Neither calculated nor measured, every value below is a machine-learned model's estimate of what the named method would find. Some random noise has been added.

For the lithium-scandium pair (Li_Cu–Sc_Cu) in cuprite (dicopper oxide), we find the surrogate HSE06 hybrid DFT binding energy (positive if they attract) (between neutral defects) to be 0.7 eV.
In the surrogate HSE06 hybrid DFT description of the complex formed by Sc at the Al position and the C interstitial (Sc(Al)–C(i)) in rhombohedral perovskite LaAlO3, the binding energy (energy released on pairing) for neutral defects is 0.2 eV.
Using surrogate r2SCAN meta-GGA, we find that the bulk-to-interface segregation energy for Cu at an interstitial site at the interface of Ge(110) with an overlayer of Na (bcc) (remark: an idealized interface) is -0.53 eV.
The value we adopt for the surrogate HSE06 hybrid DFT capture energy (drop in energy on adding one neutral interstitial to the neutral cluster) of diamond-cubic Ge (Fd-3m) containing the Mn interstitial attached to the In2V complex is about 2.63 eV.
Entry for the Rh(001)/HfO<sub>2</sub>(100) (polar orthorhombic hafnia structure) interface with 1.2e15 B atoms per square centimetre (remark: this method failed a lab check: a work of adhesion's change between two substrates): surrogate r²SCAN+rVV10 interfacial work of separation = 2.0 J/m^2.
For the Ta_i defect at the interface that Ge(111) forms with NiSi<sub>2</sub> (remark: an idealized interface), surrogate r2SCAN meta-GGA gives the segregation energy (energy change on moving the dopant from inside the semiconductor to its most stable interface site) as -4.1 eV.
Density functional theory with surrogate r²SCAN+rVV10 puts the relaxed separation energy per unit area for the Cu(111)/WSi<sub>2</sub>(001) (molybdenum disilicide structure) junction incorporating 3.6 atoms of Cr per square nanometre (remark: this method has passed no lab check, and failed one on pairs that react) at 3.1 J/m^2.
Note on the (Cl_i + Y_Ge) complex in Ge: binding energy of the complex (> 0 is attractive) for neutral pair from neutral constituents with surrogate HSE06 hybrid DFT is 2.17 eV.
The surrogate r2SCAN meta-GGA value of the interface segregation energy (lowest-energy interface site minus semiconductor bulk site) for substitutional Ga located at the Ge(100)/Zr<sub>2</sub>Si boundary (remark: an idealized interface) is about -0.4 eV.
The surrogate r2SCAN meta-GGA value of the interfacial segregation energy (energy at the preferred interface site, taking the semiconductor interior as zero) for the Y<sub>2</sub>Au (relaxed from COD 2018284)/Si(110) heterointerface hosting Ge at a site normally held by Si (remark: an idealized interface) is about -0.11 eV.
Applied to a layer of NiAl(110) on a substrate of TiO2-ended SrTiO<sub>3</sub>(001) (cubic perovskite structure) with O at 1/2 monolayer coverage sandwiched between them (remark: this method failed a lab check: a work of adhesion's change between two substrates), surrogate r²SCAN+rVV10 gives the relaxed work of separation (cost per unit area of detaching the film, with the impurity on the more favourable face) as 1.53 J/m^2.
